Estimated by a model fitted to DFT

At the ML-predicted r2SCAN+rVV10 level, RbHoS2 (0001)/CaF2 (111) shows a work of separation per unit area of 0.2 J/m2.
At the ML-predicted r2SCAN+rVV10 level, MoP (10-10)/LaMg3 (111) shows a work of separation per unit area of 3 J/m2.
According to ML-predicted r2SCAN+rVV10, BaZnF4 (110)/Sm2O2Se (01-11) has a work of separation per unit area of 1 J/m2.
According to ML-predicted r2SCAN+rVV10, Zn2SnO4 (001) [spinel (100)]/Ba3P4 (110) has a work of separation per unit area of 1.4 J/m2.
At the ML-predicted r2SCAN+rVV10 level, PdSe2 (001)/SnO (001) shows a work of separation per unit area of 0.3 J/m2.
At the ML-predicted r2SCAN+rVV10 level, Ir2P (111)/MgAl2C2 (0001) (remark: this method failed a lab check: work of separation) shows a work of separation per unit area of 2.3 J/m2.
At the ML-predicted r2SCAN+rVV10 level, MoP (0001)/trigonal SiO2 (10-10) (remark: this method failed a lab check: work of separation) shows a work of separation per unit area of 3.1 J/m2.
According to ML-predicted r2SCAN+rVV10, Er (0001)/Pt2Si3 (0001) has a work of separation per unit area of 3.8 J/m2.
According to ML-predicted r2SCAN+rVV10, Pm-3m LaSn3(111) on P42/mmc PtS(100) (remark: this method failed a lab check: work of separation) has a work of separation per unit area of 2.2 J/m2.
According to ML-predicted r2SCAN+rVV10, β-Co (111)/CaO (100) (remark: this method failed a lab check: work of separation) has a work of separation per unit area of 1 J/m2.
According to ML-predicted r2SCAN+rVV10, YB12 (110)/Ca (110) has a work of separation per unit area of 2.8 J/m2.
According to ML-predicted r2SCAN+rVV10, NiSi2 (111)/NbGe2 (0001) has a work of separation per unit area of 2.4 J/m2.
At the ML-predicted r2SCAN+rVV10 level, KI (100)/KYS2 (0001) shows a work of separation per unit area of 0.3 J/m2.
According to ML-predicted r2SCAN+rVV10, monoclinic HfZrO4 (001) [ferroelectric hafnia (100)]/BaSnF6 (10-10) has a work of separation per unit area of 1.3 J/m2.
According to ML-predicted r2SCAN+rVV10, TiSi2 (001) [Fddd]/AlInP2 (100) [zincblende (110)] (remark: this method failed a lab check: work of separation) has a work of separation per unit area of 1.5 J/m2.
At the ML-predicted r2SCAN+rVV10 level, Fe (110) on a CaCO3 (10−14) (calcite structure) substrate (remark: this method failed a lab check: a work of adhesion's change between two substrates) shows an interface separation energy of 0.9 J/m2.
At the ML-predicted r2SCAN+rVV10 level, Al (110)/SrNiF6 (11-20) (remark: this method failed a lab check: work of separation) shows a work of separation per unit area of 3.7 J/m2.
At the ML-predicted r2SCAN+rVV10 level, IrF3 (10-14)/AgCoO2 (0001) shows a work of separation per unit area of 2 J/m2.
According to ML-predicted r2SCAN+rVV10, P63/mmc Mo2GaC(0001) on I4/mmm Sr2ZnN2(110) (remark: this method failed a lab check: work of separation) has a work of separation per unit area of 3 J/m2.
According to ML-predicted r2SCAN+rVV10, VB2 (10-12)/Sr4P2O (001) (remark: this method failed a lab check: work of separation) has a work of separation per unit area of 1.6 J/m2.
At the ML-predicted r2SCAN+rVV10 level, I4/mcm Co2B(101) on Fm-3m NiSi2(111) shows a work of separation per unit area of 4 J/m2.
According to ML-predicted r2SCAN+rVV10, Cu3Au (111) on a PbF2 (111) (fluorite structure) substrate (remark: this method failed a lab check: a work of adhesion's change between two substrates) has an interface separation energy of 0.8 J/m2.
According to ML-predicted r2SCAN+rVV10, Pm-3m TaIr3(100) on Cmcm Pd3Te2(021) has a work of separation per unit area of 4 J/m2.
According to ML-predicted r2SCAN+rVV10, P4mm BaTiO3(110) on R-3m CuAlO2(01-12) has a work of separation per unit area of 0.9 J/m2.
According to ML-predicted r2SCAN+rVV10, Pm-3m YbIn(110) on P4/nmm BiOCl(001) (remark: this method failed a lab check: work of separation) has a work of separation per unit area of 0.7 J/m2.
At the ML-predicted r2SCAN+rVV10 level, Ni2Si (101)/Cs2S (001) (remark: this method failed a lab check: work of separation) shows a work of separation per unit area of 0.9 J/m2.
At the ML-predicted r2SCAN+rVV10 level, BeF2 (10-10)/monoclinic HfO2 (10-1) shows a work of separation per unit area of 1.8 J/m2.
At the ML-predicted r2SCAN+rVV10 level, Pnma LaGaO3(110) on P-3m1 HfS2(0001) shows a work of separation per unit area of 0.4 J/m2.
At the ML-predicted r2SCAN+rVV10 level, Cmcm CaAg(001) on P4/mmm MnGa(001) shows a work of separation per unit area of 2.2 J/m2.
According to ML-predicted r2SCAN+rVV10, Fd-3m YIr2(110) on P-43m Cu3VSe4(100) (remark: this method failed a lab check: work of separation) has a work of separation per unit area of 1.9 J/m2.
According to ML-predicted r2SCAN+rVV10, HgPo (100)/MnO (100) (remark: this method failed a lab check: work of separation) has a work of separation per unit area of 0.9 J/m2.
According to ML-predicted r2SCAN+rVV10, Co2FeAl (111)/VIr3 (111) has a work of separation per unit area of 4.6 J/m2.